At the ML-HSE06 + spin-orbit coupling level, InGaAs (In content 56.25%)/AlAsSb (Sb content 81.25%), (110) orientation, at the in-plane lattice constant of InP (remark: this method failed a lab check) shows an electron barrier from the first layer into the second of 0.76 eV.
At the ML-r2SCAN level, an isolated Ag solute atom in Fe (I-43m) shows a heat of solution from its element of 1.76 eV.
At the ML-r2SCAN level, TiV4Ag (P21/m) shows a plasma frequency of 2.39 eV.
According to ML-HSE06 + spin-orbit coupling, AlAs/In0.5Ga0.5P on Al0.75Ga0.25P(110) (remark: this method failed a lab check) has an electron barrier from the first layer into the second of 0.29 eV.
According to ML-r2SCAN+rVV10, a MoTe2 (001) (P21/m)/Ba2ZrO4 (001) (I4/mmm) junction (remark: this method failed a lab check) has a work of separation of 0.37 J/m².
According to ML-r2SCAN, RhGe on AlGaN2(000-1) has an interface energy of 2.13 J/m².
At the ML-r2SCAN+rVV10 level, Pb (001)/V-terminated SrVO3 (001) (cubic perovskite structure) (remark: this method failed a lab check) shows a work of separation of 0.60 J/m².
According to ML-r2SCAN+rVV10, Nb (110)/Si-terminated CoSi (111) (FeSi structure) (remark: this method failed a lab check) has a work of separation of 4.47 J/m².
At the ML model of a dielectric-dependent hybrid + spin-orbit coupling level, β-(Al0.75Ga0.25)2O3/β-(Al0.625Ga0.375)2O3, (−201) orientation, at the in-plane lattice constant of β-Al0.25Ga1.75O3 (remark: this method failed a lab check) shows an electron barrier from the first layer into the second of -0.19 eV.
At the ML-r2SCAN+rVV10 level, GeTe3 (P4/mmm) shows an estimated band gap of 0.00 eV.
At the ML-r2SCAN level, a neutral Ni monovacancy (V_Ni) in La4NiAl intermetallic (F-43m) (Ni-rich) shows a defect formation energy of 0.96 eV.
At the ML model of a dielectric-dependent hybrid + spin-orbit coupling level, SrTiO3/AgNbO3, (001) orientation, at the in-plane lattice constant of CaZr0.5Ge0.5O3 (remark: this method failed a lab check) shows an electron barrier from the first layer into the second of -0.65 eV.
At the ML-r2SCAN level, Pd in hcp Co at 400 K shows a free energy of segregation to grain boundaries of -0.27 eV.
At the ML-r2SCAN level, palladium tin fluoride (PdSnF6) (P312) shows an estimated band gap of 2.35 eV.
According to ML-r2SCAN+rVV10, monolayer GaTe supported on Pt3Sn (111) has a unrelaxed work of separation of 0.92 J/m².
According to ML-r2SCAN, Zr3Sr on amorphous ZrO2 (remark: a learned potential made the glass; this method failed a lab check) has an effective work function of 3.55 eV.
At the ML-HSE06 + spin-orbit coupling level, InAlP (In content 62.5%)/Al0.25Ga0.75As0.625Sb0.375, (001) orientation, at the in-plane lattice constant of InP (remark: this method failed a lab check) shows an electron barrier from the first layer into the second of -0.17 eV.
At the ML model of a dielectric-dependent hybrid + spin-orbit coupling level, β-Al1.25In0.25Ga0.5O3/β-Al0.5In0.25Ga1.25O3, (010) orientation, at the in-plane lattice constant of β-Ga2O3 (remark: this method failed a lab check) shows an electron barrier from the first layer into the second of -0.52 eV.
According to ML-GW (G0W0 from r2SCAN), CuSc2InS4 (Cmcm) has an estimated band gap of 1.13 eV.
According to ML-r2SCAN with HSE06 band edges, a Fe contact to AlGaN2 (000-1) (remark: this method failed a lab check) has an electron barrier of 1.90 eV.
According to ML-r2SCAN with HSE06 band edges, a V3Pt contact to GaN (0001) (remark: this method failed a lab check) has an electron barrier of 0.48 eV.
According to ML-r2SCAN, magnesium beryllium vanadium oxide (Mg7BeV16O48) (I41/acd) has an energy of formation of -2.66 eV/atom.
According to ML-r2SCAN, As1 C2 Ge1 Hf4 (P-6m2) has an estimated band gap of 0.00 eV.
According to an ML model of a dielectric-dependent hybrid + spin-orbit coupling, β-AlIn0.25Ga0.75O3/β-In2O3, (001) orientation, at the in-plane lattice constant of β-Ga2O3 (remark: this method failed a lab check) has a hole barrier from the first layer into the second of -0.56 eV.
At the ML-r2SCAN on a learned potential's paths level, Ga migration by the vacancy mechanism in Ga2O3 (P42/mnm) (charge: 3, path: the easiest) shows a migration barrier of 1.27 eV.
At the ML-r2SCAN+rVV10 with HSE06 band edges level, the InBr (110) (Cmcm)/CsBr (110) (Pm-3m) interface shows a valence offset (film less substrate) of 2.15 eV.
According to ML-r2SCAN, Ta2Co3Ni14 (R-3m) has an energy of formation of -0.10 eV/atom.
According to ML-r2SCAN+rVV10, a HfSi2 (010) (Cmcm)/Ni3N (0001) (P6322) junction (remark: this method failed a lab check) has a work of separation of 4.78 J/m².
At the ML-r2SCAN level, thorium hafnium oxide (ThHf2O6) (C2/m) shows a mean lattice thermal conductivity with one isotope of each element at 300 K by the Boltzmann equation in r2SCAN of 8.3 W/(m K).
According to ML-r2SCAN, CaScAu4Al2 intermetallic (R-3m) has an energy of formation of -0.68 eV/atom.
At the ML-r2SCAN+rVV10 level, bilayer AgVP2S6 (remark: this method failed a lab check) shows a work of separation of 0.250 J/m².
According to ML-r2SCAN, Co2 P1 Si1 (P21/c) has an energy of formation of -0.50 eV/atom.